Surrogate-model predictions

Within estimated r2SCAN+rVV10, Mg(10-10) [P6_3/mmc] covered by La(0001) [P6_3/mmc] is found to have an interface separation energy of 1.71 J/m^2.
Ge3N4(10-10) [P31c] covered by V3B2(110) [P4/mbm] was studied in estimated r2SCAN+rVV10 (remark: this method failed a lab check: work of separation), where its interface separation energy equals 5.07 J/m^2.
Tl2O(0001) [R-3m] covered by SrS2(001) [I4/mcm] was studied in estimated r2SCAN+rVV10, where its interface separation energy equals 0.29 J/m^2.
AlTaO4(010) [Pbcn] covered by Zr2Ni(211) [I4/mcm] was studied in estimated r2SCAN+rVV10 (remark: this method failed a lab check: work of separation), where its interface separation energy equals 2.34 J/m^2.